Estimated by a model fitted to DFT

| compound | theory | remark | work of separation [J/m^2] |
|---|---|---|---|
| P4132 Ta3Al2C(100) on P42/nmc HfO2(100) | estimated r2SCAN+rVV10 | this method failed a lab check: work of separation | 2.1 |